Machine-learning estimates, not calculations

compound  method  work of separation [J/m²]
C15 YNi2(111) on a tantalum nitride (10-10) (P-62m) substrate  ML-estimated r2SCAN+rVV10  4.3